Learned estimates of DFT results for possibly hypothetical materials (not calculations):

LaAu3Hf4 [P4/mmm], (102) surface
functional: ML-RPBE
RPBE ΔE_ads(*H): -0.77 eV

SbPd6Cu [Fm-3m], (111) surface
functional: an ML model of the study of adsorption in HSE06+D4 (starting from r2SCAN's structures)
adsorption energy ΔE_Cl calculated with HSE06+D4: -1.00 eV

cubic zirconium copper antimonide (ZrCuSb) [F-43m], (110) surface
functional: ML-r2SCAN
chlorine adsorption energy calculated with the r²SCAN functional: -2.23 eV

rhombohedral InPtNi3Ti3Ge4(11-20) surface [R3m]
functional: ML-RPBE
RPBE ΔE_ads(*N): -1.03 eV

monoclinic potassium lead uranium selenide (K2Pb2USe6) [C2/m], (10-1) surface
functional: ML-RPBE
RPBE ΔE_ads(*H): 0.31 eV

monoclinic Li2SeO4(11-3) surface [P21/c]
functional: an ML model of the study of adsorption in HSE06 (starting from r2SCAN's structures)
adsorption energy E_ads of H2O calculated with the HSE06 hybrid functional: -0.84 eV

tetragonal intermetallic Mn4Al5Bi(110) surface [P4/nmm]
functional: ML-RPBE
RPBE ΔE_ads(*N): -0.74 eV

tetragonal nickel ruthenium antimonide (Ni5RuSb2) [I4/mcm], (100) surface
functional: an ML model of the study of adsorption in HSE06+D4 (starting from r2SCAN's structures)
adsorption energy ΔE_Cl calculated with HSE06+D4: -1.32 eV

SrLa2ZnO5 [I4/mcm], (112) surface
functional: ML-RPBE
ΔE_ads(OOH) at the RPBE level: 3.57 eV

orthorhombic intermetallic ZnFe6Ni6Bi3(111) surface [Fmmm]
functional: ML-RPBE
RPBE ΔE_ads(*N): 0.02 eV

BaSc2Cu4Ni3P6 [P-6m2], (0001) surface
functional: ML-RPBE
ΔE_ads(OH) at the RPBE level: -1.06 eV

tetragonal Au3Pd6NbTaBa3(113) surface [P4/mmm]
functional: an ML model of the study of adsorption in HSE06+D4 (starting from r2SCAN's structures)
adsorption energy ΔE_H calculated with HSE06+D4: -0.82 eV

RhPd2 [Cmcm], (131) surface
functional: an ML model of the study of adsorption in HSE06 (starting from r2SCAN's structures)
H adsorption energy (HSE06): -0.68 eV

tetragonal strontium osmium germanide (SrOs6Ge2) [P4/mmm], (001) surface
functional: ML-r2SCAN
OH adsorption energy (r2SCAN): -1.31 eV

trigonal rhodium telluride (RhTe2) [P-3m1], (0001) surface
functional: ML-RPBE
RPBE ΔE_ads(*N): 2.36 eV

monoclinic AgSc2Zr5BN6(20-1) surface [Cm]
functional: an ML model of the study of adsorption in HSE06+D4 (starting from r2SCAN's structures)
adsorption energy ΔE_O calculated with HSE06+D4: -1.56 eV

trigonal C6H6N4(2-1-14) surface [P-31c]
functional: ML-RPBE
ΔE_ads(OH) at the RPBE level: 1.19 eV

cubic nickel telluride (Ni3Te4) [I-43m], (100) surface
functional: an ML model of the study of adsorption in HSE06 (starting from r2SCAN's structures)
H adsorption energy (HSE06): 0.17 eV

tetragonal intermetallic CoNi15(001) surface [P4/mmm]
functional: ML-RPBE
ΔE_ads(OH) at the RPBE level: -0.21 eV

NaScGe2O6 [C2/c], (100) surface
functional: ML-r2SCAN
OH adsorption energy (r2SCAN): 1.64 eV

orthorhombic intermetallic HoZn2(110) surface [Imma]
functional: ML-RPBE
RPBE ΔE_ads(*N): -1.18 eV

orthorhombic lanthanum cobalt germanide (La5CoGe2) [Pbam], (100) surface
functional: ML-r2SCAN
hydrogen adsorption energy calculated with the r²SCAN functional: -0.97 eV

tetragonal magnesium tin arsenide (MgSnAs2) [I-42d], (110) surface
functional: an ML model of the study of adsorption in HSE06 (starting from r2SCAN+rVV10's structures)
S adsorption energy (HSE06): -0.24 eV

triclinic scandium gold phosphide (Sc2Au3P4) [P1], (001) surface
functional: ML-r2SCAN
NH3 adsorption energy (r2SCAN): -0.85 eV

Y2RhPt5 [Pbam], (111) surface
functional: ML-RPBE
ΔE_ads(COOH) at the RPBE level: -1.31 eV

orthorhombic intermetallic Y6AgZn5(010) surface [Cmmm]
functional: ML-BEEF-vdW, on RPBE's structures
ΔE_ads of H* (DFT, BEEF-vdW): -0.67 eV

orthorhombic BeSiAsP(102) surface [I212121]
functional: an ML model of the study of adsorption in HSE06 (starting from r2SCAN+rVV10's structures)
H adsorption energy (HSE06): -0.65 eV

rhombohedral intermetallic Ta2NbMo12W9(41-50) surface [R-3]
functional: ML-RPBE
RPBE ΔE_ads(*C): 1.03 eV

orthorhombic intermetallic Y6CoIn2(010) surface [Imm2]
functional: ML-RPBE
RPBE ΔE_ads(*H): -0.95 eV

tetragonal yttrium zinc telluride (Y5ZnTe4) [I4/m], (231) surface
functional: ML-r2SCAN
hydrogen adsorption energy calculated with the r²SCAN functional: -0.52 eV

orthorhombic vanadium niobium boride (VNbB2) [Amm2], (001) surface
functional: ML-RPBE
ΔE_ads(CO) at the RPBE level: -2.75 eV

orthorhombic intermetallic Ba6Pt(001) surface [Pnma]
functional: ML-RPBE
ΔE_ads(OH) at the RPBE level: -2.04 eV